# Learned estimates of DFT results for materials that may not exist (not simulated directly)

Within ML-r2SCAN+rVV10, ZrN (100) deposited on GaSb (110) (remark: this method failed a lab check) is found to have an interfacial work of separation of 1.21 J/m². Fm-3m PaAs(100) on C2/m Hf2Te(100) was studied in ML-r2SCAN+rVV10 (remark: this method failed a lab check), where its interfacial work of separation equals 1.58 J/m². P63mc GaN(10-10) on I41/amd LuVO4(110) was studied in ML-r2SCAN+rVV10 (remark: this method failed a lab check), where its interfacial work of separation equals 1.12 J/m². Within ML-r2SCAN+rVV10, Cu2HgGeS4 (001) deposited on ZnGa2O4 (100) (remark: this method failed a lab check) is found to have an interfacial work of separation of 1.04 J/m².